Estimates, from a fitted model

The ML-estimated thermal expansion coefficient α of Cd2Cl2O7 is on the order of 27.7 ×10⁻⁶ K⁻¹.
Fe4P12Se is associated with an ML-estimated bulk modulus B of 157 GPa.
Lab notebook, p. 12: Ibam Co3Er2Si5, ML-estimated shear modulus = 78 GPa
The ML-estimated volume per atom of ErGe2Ru2 (I4/mmm) is on the order of 17.87 Å³.
ML-estimated bandgap [Bi3SbS7] = 1.02 eV
Table 1. Selected properties of Pnma ISeY. ML-estimated ΔH_f: -1.9 eV per atom
Take the ML-estimated Poisson coefficient of OP4Ti4Zr to be 0.21.
Y0.6Er0.4MnO3 features an ML-estimated volume modulus of 160 GPa.
ML-estimated direct gap of ClNSn at 300 K: 3.3 eV
Thanks — so Ga0.938In0.062As0.1Sb0.9 has an ML-estimated band gap of 0.79 eV, right?
The ML-estimated bulk modulus shown by Re0.95Ge0.05 is 327 GPa.
Ba3Ti2SiB4O15 has an ML-estimated energy gap of approximately 2.72 eV.
A: GeLa6NiO12 has an ML-estimated bandgap of 2.7 eV.
Subject: CsIn0.05W1.95O6 ML-estimated band gap
Hi, the value is 2.61 electron-volts.
Specification: ML-estimated direct bandgap of Cs4La3TmS8, 3.50 eV
The ML-estimated shear modulus of Cr2.84O3.2N0.8 is 138 GPa (room temperature).